TlI3F18 (P-3) was studied in ML-r2SCAN+rVV10, where its upper limit of the phonon spectrum equals 676 cm^-1.